crystal & space group & theory & spectral reflectance R(λ) at 550 nm [%] \\
\hline
Zr4NiSi & I4/mmm & ML-r²SCAN & 55 \\
FeNi2Sn3Ge3 & P-3m1 & ML-r²SCAN & 61 \\
KAuCd2 & Cmcm & ML-r²SCAN & 61 \\
CeVB4 & I4/mmm & ML-r²SCAN & 51 \\
Hf6PdCo & I4/mmm & ML-r²SCAN & 56 \\
SrPt4Si12 & Im-3 & ML-r²SCAN & 42 \\
Zr2Mo3 & P4/mmm & ML-r²SCAN & 56 \\
Ag2Pd8Te & Immm & ML-r²SCAN & 59 \\
Hf3Pd2SnAl3 & P-62m & ML-r²SCAN & 53 \\
Li3FeCo3Pd5 & P4/mmm & ML-r²SCAN & 62 \\
ScZrAl & P4/nmm & ML-r²SCAN & 54 \\
NbMg3In2 & P4/mmm & ML-r²SCAN & 60 \\
Sr2Pd4In3Al & P-4m2 & ML-r²SCAN & 71 \\
Ti2PtAu & P4mm & ML-r²SCAN & 55 \\
La4SiSSe2 & P2/m & ML-r2SCAN+rVV10 & 25 \\
La2MgIr3Sb4 & P-4m2 & ML-r²SCAN & 41 \\
MgCoPt2 & P4/mmm & ML-r²SCAN & 60 \\
Sr3RhAg & Im-3m & ML-r²SCAN & 54 \\
V2Si7MoRu2Rh & Pmmm & ML-r²SCAN & 46 \\
AgMgGe2Se4 & P2/m & ML-r²SCAN & 40 \\
Au3Mg3CuZnAl & P-6 & ML-r²SCAN & 75 \\
Hf3Zr3Ti3Nb3In4 & P3m1 & ML-r²SCAN & 54 \\
Ca2Au3Al4Sn & P-4m2 & ML-r²SCAN & 52 \\
NbBi2Sb & P-1 & ML-r2SCAN+rVV10 & 56 \\